Surrogate-model predictions

crystal & theory & remark & work of separation [J/m²] \\
\hline
TiIr3(100) with a PtIn2(110) overlayer & estimated r2SCAN+rVV10 & - & 3.38 \\
Ag(111) with a TiSe(10-10) overlayer & estimated r2SCAN+rVV10 & - & 1.04 \\
R-3m B13C2(01-12) on Pm-3m NbIr3(110) & estimated r2SCAN+rVV10 & - & 4.58 \\
HoNiSb(110) with a TaB2(10-11) overlayer & estimated r2SCAN+rVV10 & this method failed a lab check: work of separation & 2.35 \\
As2Te3(100) with a Pt2Te3(0001) overlayer & estimated r2SCAN+rVV10 & this method failed a lab check: work of separation & 0.23 \\
Pm-3m MgAg(111) on Fd-3m HfMo2(111) & estimated r2SCAN+rVV10 & - & 3.16 \\
V(110)/Si-ended W5Si3-type W5Si3(110) stack & estimated r2SCAN+rVV10 & this method has passed no lab check, and failed one on pairs that react & 4.77 \\
TmIn3(100) with a Ni(111) overlayer & estimated r2SCAN+rVV10 & - & 3.03 \\
Ba3W2O9(01-12) with a Sr3GeO(100) overlayer & estimated r2SCAN+rVV10 & - & 0.84 \\
AuSn(10-11) with a LaTe(100) overlayer & estimated r2SCAN+rVV10 & - & 1.42 \\
Rb2SnCl6(111) with a NbSe2(0001) overlayer & estimated r2SCAN+rVV10 & this method failed a lab check: work of separation & 0.27 \\
KGa3(112) with an Ag(110) overlayer & estimated r2SCAN+rVV10 & this method failed a lab check: work of separation & 1.54 \\